Machine-learning estimates, not calculations

{"formula": "Mo3Si (110)/ZrGe (001) junction", "xc": "ML-estimated r²SCAN+rVV10", "work of separation [J/m²]": 3.78}
{"formula": "P213 CoSi(100) on I-42d CuAlS2(110)", "xc": "ML-estimated r²SCAN+rVV10", "remark": "this method failed a lab check: work of separation", "work of separation [J/m²]": 1.2}
{"formula": "BaAg2 (121)/V2GaC (0001) junction", "xc": "ML-estimated r²SCAN+rVV10", "work of separation [J/m²]": 2.21}
{"formula": "RuAl(110) on MgB-ended MgB2(10−14) (aluminium diboride structure)", "xc": "ML-estimated r²SCAN+rVV10", "remark": "this method has passed no lab check, and failed one on pairs that react", "work of separation [J/m²]": 3.13}
{"formula": "Nb5Ge3 (110)/BaI2 (101) junction", "xc": "ML-estimated r²SCAN+rVV10", "remark": "this method failed a lab check: work of separation", "work of separation [J/m²]": 0.9}
{"formula": "VH2 (110)/Cu2SiS3 (010) junction", "xc": "ML-estimated r²SCAN+rVV10", "remark": "this method failed a lab check: work of separation", "work of separation [J/m²]": 1.58}
{"formula": "Pbam Ti9Se2(100) on P-3m1 ZrTe2(0001)", "xc": "ML-estimated r²SCAN+rVV10", "work of separation [J/m²]": 1.83}
{"formula": "interface between Zr (0001) and Ta3N5 (011)", "xc": "ML-estimated r²SCAN+rVV10", "remark": "this method failed its lab check", "work of separation [J/m²]": 3.14}
{"formula": "TaSb2 (001)/NdHg (111) junction", "xc": "ML-estimated r²SCAN+rVV10", "work of separation [J/m²]": 2.44}
{"formula": "TiN (100)/SnSe (010) [Cmcm] junction", "xc": "ML-estimated r²SCAN+rVV10", "remark": "this method failed a lab check: work of separation", "work of separation [J/m²]": 0.98}
{"formula": "BaAg2 (011)/Pd3S (110) junction", "xc": "ML-estimated r²SCAN+rVV10", "work of separation [J/m²]": 2.31}
{"formula": "W5Si3 (110)/KLaTe2 (10-14) junction", "xc": "ML-estimated r²SCAN+rVV10", "remark": "this method failed a lab check: work of separation", "work of separation [J/m²]": 1.1}
{"formula": "MoC (10-10)/FeP2 (010) junction", "xc": "ML-estimated r²SCAN+rVV10", "remark": "this method failed a lab check: work of separation", "work of separation [J/m²]": 2.86}
{"formula": "Fd-3m TiW(110) [bcc (110)] on Fm-3m TaN(100)", "xc": "ML-estimated r²SCAN+rVV10", "work of separation [J/m²]": 3.5}
{"formula": "Pt3Si (11-1)/Zn2V2O7 (110) junction", "xc": "ML-estimated r²SCAN+rVV10", "remark": "this method failed a lab check: work of separation", "work of separation [J/m²]": 0.99}
{"formula": "I4/mcm Zr2Si(211) on P63/mmc Sm(0001)", "xc": "ML-estimated r²SCAN+rVV10", "work of separation [J/m²]": 2.55}
{"formula": "Os (10-11)/ScAl3N4 (010) [wurtzite (11-20)] junction", "xc": "ML-estimated r²SCAN+rVV10", "remark": "this method failed a lab check: work of separation", "work of separation [J/m²]": 2.73}
{"formula": "rhombohedral LaAlO3 (0001)/InSe (0001) [P-6m2] junction", "xc": "ML-estimated r²SCAN+rVV10", "work of separation [J/m²]": 0.29}
{"formula": "LiCoO2 (10-14)/Ba2ZnO3 (001) junction", "xc": "ML-estimated r²SCAN+rVV10", "work of separation [J/m²]": 1.13}
{"formula": "P21/m Nb2Se3(10-1) on Pmmn CrSBr(001)", "xc": "ML-estimated r²SCAN+rVV10", "remark": "this method failed a lab check: work of separation", "work of separation [J/m²]": 0.26}
{"formula": "tetragonal MoO2 (001)/Ba4As2O (001) junction", "xc": "ML-estimated r²SCAN+rVV10", "remark": "this method failed a lab check: work of separation", "work of separation [J/m²]": 1.69}
{"formula": "Pm-3m LaZn(110) on P63/mmc LiO(11-20)", "xc": "ML-estimated r²SCAN+rVV10", "remark": "this method failed a lab check: work of separation", "work of separation [J/m²]": 5.69}
{"formula": "Co2Al9 (101)/SiC (111)A [F-43m] junction", "xc": "ML-estimated r²SCAN+rVV10", "remark": "this method failed a lab check: work of separation", "work of separation [J/m²]": 4.57}
{"formula": "TiTc (100)/Ti9Se2 (010) junction", "xc": "ML-estimated r²SCAN+rVV10", "work of separation [J/m²]": 4.13}
{"formula": "interface between Be (0001) and Al-ended Nb2AlC (0001)", "xc": "ML-estimated r²SCAN+rVV10", "remark": "this method has passed no lab check, and failed one on pairs that react", "work of separation [J/m²]": 2.75}
{"formula": "interface between Rh (111) and B-ended TaB2 (0001)", "xc": "ML-estimated r²SCAN+rVV10", "remark": "this method has passed no lab check, and failed one on pairs that react", "work of separation [J/m²]": 4.65}
{"formula": "SiS2 (010)/WO3 (001) junction", "xc": "ML-estimated r²SCAN+rVV10", "work of separation [J/m²]": 0.25}
{"formula": "SrZrN2 (10-14)/AgYTe2 (100) junction", "xc": "ML-estimated r²SCAN+rVV10", "work of separation [J/m²]": 0.51}
{"formula": "Cu (111)/MoC (11-20) junction", "xc": "ML-estimated r²SCAN+rVV10", "work of separation [J/m²]": 3.37}
{"formula": "body-centered cubic W (110)/AgCu2PS4 (010) junction", "xc": "ML-estimated r²SCAN+rVV10", "remark": "this method failed a lab check: work of separation", "work of separation [J/m²]": 2.45}
{"formula": "interface between Ce (111) and PbF2 (111)", "xc": "ML-estimated r²SCAN+rVV10", "remark": "this method failed a lab check: a work of adhesion's change between two substrates", "work of separation [J/m²]": 1.7}
{"formula": "LaMg (110)/Si (100) junction", "xc": "ML-estimated r²SCAN+rVV10", "remark": "this method failed a lab check: work of separation", "work of separation [J/m²]": 3}